Rough figures, taken from calculations and perturbed at random

Q: What does approximate HSE06 hybrid DFT give for the point defect Vac_{O} in θ-Al2O3?
A: The ε(+2/0) − E_v is 3.71 eV.

Q: What does approximate HSE06 hybrid DFT give for Be_{Ga}-Ca_{Ga} in hexagonal GaN?
A: The ε(0/-1) − E_v is 0.69 eV.

Q: What does approximate HSE06 hybrid DFT give for Vac_{Si}-H_{i} in 4H-SiC (remark: v_Si–H_i(+1) can rearrange into a lower defect; v_Si–H_i can rearrange into a lower defect; at or just beyond a band edge in HSE06)?
A: The ε(+1/0) − E_v is -0.05 eV.

Task: estimate the approximate HSE06 hybrid DFT result for P on Si's site next to a vacancy of Ge in zinc-blende SiGe [F-43m] (an ordered alloy) (remark: P_Si–v_Ge(-1) can rearrange into a lower defect; P_Si–v_Ge(-2) can rearrange into a lower defect).
Answer: ε(-1/-2) − E_v 0.35 eV